- PoO(SiO<sub>3</sub>) (Pmc2<sub>1</sub>): ML-HSE06, on the structure from r2SCAN+rVV10 ε<sub>∞</sub> (HSE06) 3.88